# Learned estimates of DFT results for materials that may not exist (not first-principles results)

* TiO<sub>2</sub>(100) [P4<sub>2</sub>/mnm] deposited on cubic RbI(100): ML-r2SCAN+rVV10 (remark: this method failed a lab check) work of separation (WoS) 0.30 J/m^2
* monoclinic Ni<sub>3</sub>Sn<sub>4</sub>(100) deposited on tetragonal CuGaS<sub>2</sub>(110): ML-r2SCAN+rVV10 (remark: this method failed a lab check) work of separation (WoS) 1.54 J/m^2
* Pnnm Ti2Se(010) on Cm AlGa3N4(010) [wurtzite (11-20)]: ML-r2SCAN+rVV10 (remark: this method failed a lab check) work of separation (WoS) 2.56 J/m^2
* Im-3m Li(100) on P21/m HfSe3(001): ML-r2SCAN+rVV10 (remark: this method failed a lab check) work of separation (WoS) 1.84 J/m^2